# Machine-learning estimates

Mg₃Ni₂Si₄ in C2/m by ML-DFT (r2SCAN) -> ωp 4.82 eV
CuMnP₂Zn in P3m1 by ML-r²SCAN+rVV10 -> ωp 3.18 eV